{"formula": "Sc13Co3", "sg": "Amm2", "xc": "ML-r²SCAN", "states at the Fermi level [per eV per atom]": 0.9}
{"formula": "La4AgAl", "sg": "P4/mmm", "xc": "ML-r²SCAN", "longitudinal sound speed [km/s]": 3.3}
{"formula": "intermetallic CaRhPt4", "sg": "No. 65", "xc": "ML-r²SCAN", "Debye temperature [K]": 304}
{"formula": "radium gallium telluride (RaGa2Te4)", "sg": "No. 125", "xc": "ML-r2SCAN+rVV10", "hole density of states mass [m_e]": 1.6}
{"formula": "intermetallic Ba2CuIn7", "sg": "No. 115", "xc": "ML-r²SCAN", "interband ε2 (1.25 eV)": 23}
{"formula": "Cd2Si3O8", "sg": "No. 12", "xc": "ML-r2SCAN shifted to the HSE06 gap", "efficiency of an ideal solar cell 0.5 μm thick by direct absorption [%]": 0}
{"formula": "K5S5Cl", "sg": "No. 11", "xc": "ML-HSE06", "birefringence": 0.09}
{"formula": "Hf4CdGaSn2N2", "sg": "No. 194", "xc": "ML-r²SCAN", "volume [Å³/atom]": 18}
{"formula": "cadmium vanadium fluoride (CdV2F12)", "sg": "No. 115", "xc": "ML-r2SCAN+rVV10", "gap slope with pressure [meV/GPa]": -26}
{"formula": "intermetallic In4Pd", "sg": "No. 139", "xc": "ML-r2SCAN+rVV10", "states at Fermi level [per eV per atom]": 0.42}
{"formula": "Nb3Pt(111) on top of MgCO3(10-14)", "xc": "ML-r2SCAN+rVV10", "shortest distance across [Å]": 2.2}
{"formula": "PbGa2O4", "sg": "P4122", "case": "at 300 K", "xc": "ML-r²SCAN", "lattice thermal conductivity (c) [W/(m K)]": 1.5}
{"formula": "Hf(0001) on B-ended NbB2(0001) (aluminium diboride structure)", "xc": "ML-r2SCAN+rVV10", "spacing [Å]": 1.6}
{"formula": "Y6HgS8", "sg": "Fm-3m", "xc": "ML-r²SCAN", "reflectance (dip in reflectance) [%]": 8}
{"formula": "Lu(NiH3ON)2(HNiO2)3", "sg": "No. 5", "xc": "ML-r²SCAN", "elastic constant (C11) [GPa]": 146}
{"formula": "Cd2GeAs4", "sg": "Pnma", "xc": "ML-r2SCAN+SOC", "valence spin splitting coefficient α [eV Å]": 0.000}
{"formula": "HfGeMo2N4", "sg": "P2/m", "xc": "ML-r²SCAN", "permittivity at 633 nm (ε2)": 15}
{"formula": "BiO(AsO4)", "sg": "C2/c", "xc": "ML-r²SCAN", "electron Frohlich coupling": 2.0}
{"formula": "Sc3Al6Fe4Pt6Rh3", "sg": "No. 194", "xc": "ML-r²SCAN", "elastic constant (C12) [GPa]": 135}
{"formula": "KNbO(As2O7)", "sg": "No. 14", "xc": "ML-r²SCAN", "universal anisotropy index": 1.7}
{"formula": "C8H16O4", "sg": "No. 79", "xc": "ML-r2SCAN+rVV10", "predicted least direct gap [eV]": 6.5}
{"formula": "cesium gadolinium yttrium sulfide (Cs2GdYS4)", "sg": "No. 164", "xc": "ML-HSE06", "refractive index": 2.1}
{"formula": "ordered Sr0.5Ca0.5Pd2", "sg": "No. 44", "xc": "ML-r²SCAN", "elastic constant (C33) [GPa]": 142}
{"formula": "amorphous MgAlSrOxNy (Mg:Al:Sr = 79:18:3, O:N = 23:77)", "xc": "ML-r2SCAN+rVV10", "remark": "a learned potential made the glass", "mean coordination of the cations": 4.3}
{"formula": "KSnIO6", "sg": "No. 149", "xc": "ML-r²SCAN", "hole density of states mass [m_e]": 20}
{"formula": "Hf17ZrB3AuN10", "sg": "P4/mmm", "xc": "ML-r²SCAN", "states at Fermi level [per eV per atom]": 0.30}
{"formula": "intermetallic YInAu4", "sg": "No. 123", "xc": "ML-r²SCAN", "states at Fermi level with spin-orbit coupling [per eV per atom]": 0.32}
{"formula": "CsSiF5", "sg": "No. 44", "xc": "ML-r²SCAN", "hole mass (along c) [m_e]": 15}
{"formula": "francium rubidium bromide (Fr5Rb3Br8)", "sg": "No. 146", "xc": "ML-r2SCAN+rVV10", "distance to the next conduction band [eV]": 1.2}
{"formula": "magnesium zirconium oxide (Mg3ZrO5)", "sg": "No. 7", "case": "for T = 300 K", "xc": "ML-r²SCAN", "frequency below which heat is carried (90%) [cm-1]": 250}
{"formula": "intermetallic LaMg5Pt2", "sg": "No. 71", "xc": "ML-r²SCAN", "longitudinal sound speed [km/s]": 4.0}
{"formula": "indium hafnium nitride (In2Hf5N3)", "sg": "No. 166", "xc": "ML-r²SCAN", "universal anisotropy index": 0.08}